{"formula": "Pt2CsS3", "sg": "R-3m, No. 166", "case": "platinum vacancy (V_Pt)", "xc": "ML-r2SCAN with HSE06 band edges", "remark": "further charges may be stable", "transition level above valence band (0/-1) [eV]": 1.02}